the magnesium pyrovanadate(110) surface in P-1 was studied in ML-DFT-r2SCAN, where its offset of occupied surface levels above the VB edge equals 0.401 eV.
Within ML-r2SCAN+rVV10, the MgScAgSe₃(011) surface in Cmcm is found to have an offset of occupied surface levels above the VB edge of 0.205 eV.